Estimates, from a fitted model

RT ML-estimated elastic constant C11 of RbBa2HfF9: 80 GPa